{"compound": "WAlSi", "space_group": "P3212", "system": "(2-1-12) surface", "method": "ML-BEEF-vdW, on RPBE's structures", "O adsorption energy (BEEF-vdW) [eV]": -1.33}
{"compound": "Ni₇Cr (010) surface", "space_group": "No. 25", "method": "ML-r2SCAN", "energy of hydrogen adsorption with the regularized-restored SCAN (r²SCAN) functional [eV]": -0.78}
{"compound": "MgRuAs (0001) surface", "space_group": "No. 189", "method": "ML-r2SCAN", "energy of fluorine adsorption with the regularized-restored SCAN (r²SCAN) functional [eV]": -2.21}
{"compound": "Pa", "space_group": "Fm-3m", "system": "(111) surface", "method": "ML-RPBE", "RPBE-calculated oxygen adsorption energy ΔE_O* [eV]": -2.30}
{"compound": "WInAl₂ (110) surface", "space_group": "No. 139", "method": "ML-RPBE", "RPBE-calculated oxygen adsorption energy ΔE_O* [eV]": -0.76}
{"compound": "GdIn₃Ni₈ (0001) surface", "space_group": "No. 160", "method": "ML-RPBE", "energy of adsorption of OH (GGA-RPBE) [eV]": -0.78}
{"compound": "Ta₆SiC₄ (130) surface", "space_group": "No. 63", "method": "ML-RPBE", "RPBE-calculated hydrogen adsorption energy ΔE_H* [eV]": -0.66}
{"compound": "GeSiSe (001) surface", "space_group": "No. 129", "method": "ML-RPBE", "RPBE-calculated oxygen adsorption energy ΔE_O* [eV]": 1.79}
{"compound": "CaYCuSe₂S (100) surface", "space_group": "No. 63", "method": "ML-r2SCAN", "energy of oxygen adsorption with the regularized-restored SCAN (r²SCAN) functional [eV]": 0.93}
{"compound": "Zn₂SnSb₂ (101) surface", "space_group": "No. 108", "method": "ML-RPBE", "energy of adsorption of COOH (GGA-RPBE) [eV]": -0.04}
{"compound": "Sc₅Cd₆In₃Ag₃Rh₃ (101̄2) surface", "space_group": "No. 164", "method": "ML-RPBE", "RPBE-calculated nitrogen adsorption energy ΔE_N* [eV]": -0.99}
{"compound": "HfTiZnN (101̄2) surface", "space_group": "No. 186", "method": "ML-RPBE", "energy of adsorption of OH (GGA-RPBE) [eV]": -2.13}
{"compound": "Ir₂Mo₃O₁₂ (100) surface", "space_group": "No. 198", "method": "an ML model of the study of adsorption in HSE06 (starting from r²SCAN's structures)", "OH adsorption energy (HSE06) [eV]": 0.15}
{"compound": "Pd₃Sn (101̄0) surface", "space_group": "No. 194", "method": "ML-RPBE", "RPBE-calculated hydrogen adsorption energy ΔE_H* [eV]": -0.30}
{"compound": "V3Ag5Pd9S20", "space_group": "Cmcm", "system": "(021) surface", "method": "an ML model of the study of adsorption in HSE06+D4 (starting from r²SCAN's structures)", "energy of adsorption of CO from the D4-corrected HSE06 hybrid functional [eV]": -1.05}
{"compound": "TaZn₄Cu₂Ni₂ (101) surface", "space_group": "No. 123", "method": "an ML model of the study of adsorption in HSE06 (starting from r²SCAN's structures)", "adsorption energy E_ads of H at the HSE06 level [eV]": -0.79}
{"compound": "Ba₅InPdPt₇Rh (112) surface", "space_group": "No. 129", "method": "an ML model of the study of adsorption in HSE06+D4 (starting from r²SCAN's structures)", "hydrogen adsorption energy E_ads at the HSE06-D4 level [eV]": -0.97}
{"compound": "Zr₃In₃C₅ (0001) surface", "space_group": "No. 194", "method": "ML-RPBE", "RPBE-calculated sulfur adsorption energy ΔE_S* [eV]": -0.31}
{"compound": "La₄N₂Te₃ (201) surface", "space_group": "No. 12", "method": "an ML model of the study of adsorption in HSE06+D4 (starting from r²SCAN+rVV10's structures)", "sulfur adsorption energy E_ads at the HSE06-D4 level [eV]": -1.34}
{"compound": "AcRh₃Si₂ (112̄1) surface", "space_group": "No. 191", "method": "ML-r2SCAN", "HCOO adsorption energy (r2SCAN) [eV]": -2.90}
{"compound": "Nd₆Hf₄Pd₂O₂₁ (100) surface", "space_group": "No. 14", "method": "an ML model of the study of adsorption in HSE06+D4 (starting from r²SCAN's structures)", "energy of adsorption of H₂O from the D4-corrected HSE06 hybrid functional [eV]": -1.32}
{"compound": "Ni₁₅PtMn₄ (001) surface", "space_group": "No. 123", "method": "an ML model of the study of adsorption in HSE06 (starting from r²SCAN's structures)", "adsorption energy E_ads of H at the HSE06 level [eV]": -0.60}
{"compound": "FeCo₅ (0001) surface", "space_group": "No. 189", "method": "ML-RPBE", "RPBE-calculated sulfur adsorption energy ΔE_S* [eV]": -1.80}
{"compound": "La3GeC", "space_group": "Pm-3m", "system": "(100) surface", "method": "ML-r2SCAN", "OOH adsorption energy (r2SCAN) [eV]": 1.34}
{"compound": "ScY3O6", "space_group": "Ia-3", "system": "(111) surface", "method": "ML-RPBE", "RPBE-calculated hydrogen adsorption energy ΔE_H* [eV]": 0.49}
{"compound": "PtTe₅ (112̄0) surface", "space_group": "No. 148", "method": "ML-RPBE", "energy of adsorption of OH (GGA-RPBE) [eV]": 0.96}
{"compound": "Hf₃ON₂ (101̄2) surface", "space_group": "No. 164", "method": "an ML model of the study of adsorption in HSE06 (starting from r²SCAN's structures)", "adsorption energy E_ads of Cl at the HSE06 level [eV]": -2.61}
{"compound": "LaYCo8B2", "space_group": "P6/mmm", "system": "(11-21) surface", "method": "ML-RPBE", "energy of adsorption of OH (GGA-RPBE) [eV]": -1.27}
{"compound": "KAlPo2", "space_group": "I4/mcm", "system": "(101) surface", "method": "an ML model of the study of adsorption in HSE06 (starting from r²SCAN's structures)", "adsorption energy E_ads of H at the HSE06 level [eV]": 0.73}
{"compound": "LaMg₂Ru (100) surface", "space_group": "No. 63", "method": "ML-r2SCAN", "energy of hydrogen adsorption with the regularized-restored SCAN (r²SCAN) functional [eV]": -0.76}
{"compound": "MgRu (101) surface", "space_group": "No. 123", "method": "ML-RPBE", "energy of adsorption of CH₃ (GGA-RPBE) [eV]": 0.46}
{"compound": "Mg₂Be₆AsPt₈S₂ (100) surface", "space_group": "No. 11", "method": "ML-RPBE", "RPBE-calculated sulfur adsorption energy ΔE_S* [eV]": -0.49}